Within ML-r²SCANh, K4LiNb5O15 (No. 6) (remark: without LO-TO splitting) is found to have a highest optical phonon frequency at Γ of 920 cm-1.
Within ML-r²SCAN, NaLa2RuO6 (No. 46) (remark: without LO-TO splitting) is found to have a highest optical phonon frequency at Γ of 708 cm-1.
Within ML-r²SCAN, ZrCo3P2 (No. 12) (remark: without LO-TO splitting) is found to have a highest optical phonon frequency at Γ of 457 cm-1.
Within ML-r²SCAN, NaSbS2 (No. 15) (remark: without LO-TO splitting) is found to have a highest optical phonon frequency at Γ of 301 cm-1.
Within ML-r²SCAN, Al3O5H (C2/c) (remark: without LO-TO splitting) is found to have a highest optical phonon frequency at Γ of 2705 cm-1.
Within ML-r²SCAN+U, Cs2NaAcF6 (No. 225) (remark: without LO-TO splitting) is found to have a highest optical phonon frequency at Γ of 419 cm-1.
Within ML-r²SCAN, La4PtSe3 (No. 166) (remark: without LO-TO splitting) is found to have a highest optical phonon frequency at Γ of 176 cm-1.
Ca3Mn2Te2O12 (No. 1) was studied in ML-r²SCAN+U (remark: without LO-TO splitting), where its highest optical phonon frequency at Γ equals 755 cm-1.
Zn2AgGe5C2N13 (No. 14) was studied in ML-r²SCAN (remark: without LO-TO splitting), where its highest optical phonon frequency at Γ equals 2045 cm-1.
Within ML-r²SCAN, Mn4Al13Si4 (No. 216) (remark: without LO-TO splitting) is found to have a highest optical phonon frequency at Γ of 473 cm-1.
MgCd2ZnSb4 (No. 7) was studied in ML-r²SCAN (remark: without LO-TO splitting), where its highest optical phonon frequency at Γ equals 223 cm-1.
B22P3Se4 (No. 164) was studied in ML-r²SCAN+rVV10 (remark: without LO-TO splitting), where its highest optical phonon frequency at Γ equals 1116 cm-1.